Machine-learning estimates, not calculations

cubic Nb<sub>3</sub>Pt(110)/pyrochlore Lu<sub>2</sub>Sn<sub>2</sub>O<sub>7</sub>(110) interface / ML-predicted r2SCAN+rVV10 (remark: this method failed a lab check: work of separation) / work of separation 3.19 J m⁻²
Fm-3m TaN(100) on Fd-3m PrMg2(111) / ML-predicted r2SCAN+rVV10 / work of separation 2.22 J m⁻²